Estimated by a model fitted to DFT

Within ML-estimated r²SCAN+rVV10, F-43m GaAs(110) on R-3m YOF(0001) is found to have a work of interfacial separation of 0.24 J m⁻². BaMoO3(111) covered by tetragonal MoO2(101) was studied in ML-estimated r²SCAN+rVV10, where its work of interfacial separation equals 3.11 J m⁻². KHoS2(10-14) covered by Pt2Si(100) was studied in ML-estimated r²SCAN+rVV10 (remark: this method failed a lab check: work of separation), where its work of interfacial separation equals 1.11 J m⁻². PrAlO3(01-12) covered by TiAl3(001) was studied in ML-estimated r²SCAN+rVV10 (remark: this method failed a lab check: work of separation), where its work of interfacial separation equals 1.74 J m⁻². TiO2(101) (I41/amd) covered by Al(111) was studied in ML-estimated r²SCAN+rVV10 (remark: this method failed a lab check: work of separation), where its work of interfacial separation equals 0.95 J m⁻². Within ML-estimated r²SCAN+rVV10, Bi2Te2Se(0001) covered by Mg(10-11) (remark: this method failed a lab check: work of separation) is found to have a work of interfacial separation of 0.78 J m⁻². TlI(010) covered by Ti5Te4(100) was studied in ML-estimated r²SCAN+rVV10 (remark: this method failed a lab check: work of separation), where its work of interfacial separation equals 0.25 J m⁻². Within ML-estimated r²SCAN+rVV10, SnS2(0001) covered by LiBr(100) is found to have a work of interfacial separation of 0.17 J m⁻². Within ML-estimated r²SCAN+rVV10, TbHg(110) covered by HoTl(110) is found to have a work of interfacial separation of 2.38 J m⁻². Within ML-estimated r²SCAN+rVV10, CuGaO2(01-12) covered by Ga2Te5(121) is found to have a work of interfacial separation of 0.57 J m⁻². TaSi2(0001) covered by Ni3Sn4(20-1) was studied in ML-estimated r²SCAN+rVV10, where its work of interfacial separation equals 2.96 J m⁻². CoAl(111) covered by ScTe(10-10) was studied in ML-estimated r²SCAN+rVV10, where its work of interfacial separation equals 2.16 J m⁻². Si3Ge(110) [diamond structure (100)] covered by FePt(100) was studied in ML-estimated r²SCAN+rVV10 (remark: this method failed a lab check: work of separation), where its work of interfacial separation equals 3.47 J m⁻². Co2MnGe(111) covered by W2C(101) was studied in ML-estimated r²SCAN+rVV10, where its work of interfacial separation equals 5 J m⁻². Within ML-estimated r²SCAN+rVV10, Pnma Ni2Si(101) on P63/mmc Li3P(10-10) (remark: this method failed a lab check: work of separation) is found to have a work of interfacial separation of 1.6 J m⁻². Within ML-estimated r²SCAN+rVV10, Cu(100) covered by TaN(11-20) (P-6m2) is found to have a work of interfacial separation of 3.18 J m⁻².